Predictions of a model fitted to DFT.

With ML-HSE06, we obtain for Sr3VO6 [Cmc21] a high-frequency relative permittivity of 3.58. With ML-r²SCAN, we obtain for Mg5CdTe6 [C2/m] a r2SCAN-calculated ε_inf of 8.6. Calculations on AlCrO2(OH)2 [Pm] with ML-HSE06, on the structure from r2SCAN+U yield a high-frequency relative permittivity of 3.62. Calculations on BeSiSbP [I212121] with ML-r²SCAN yield a high-frequency relative permittivity of 11.1. With ML-HSE06, we obtain for CuTa16Mo7O48 [P1] a high-frequency relative permittivity of 5.96. Calculations on ordered Zr0.25Ti0.75O2 [Ia-3] with ML-HSE06 yield a high-frequency relative permittivity of 5.88. Calculations on Na2OsO5(O2) [P21] with ML-HSE06 yield a high-frequency relative permittivity of 2.89. Calculations on CuInO2 [R-3m] with ML-r²SCAN yield a high-frequency relative permittivity of 5.08.